MoIr3 deposited on In2AsP(001)
functional: ML-r²SCAN
interfacial energy per unit area (γ_int): 1.11 J m-2

ScNb3S6 in P6_322
functional: ML-r²SCAN
remark: without LO-TO splitting
highest phonon wavenumber at q = 0 (without LO–TO splitting): 425 1/cm

orthorhombic SmAlO3, migration of the samarium vacancy, ion charge: 3, path: the easiest
functional: ML-r2SCAN on a learned potential's paths
activation barrier for hopping: 4.46 eV

cubic Sr3SnO(110)/Pu2C3-type Y2C3(110) interface
functional: ML-r2SCAN+rVV10
remark: this method failed a lab check
ideal work of separation (W_sep): 1.21 J m-2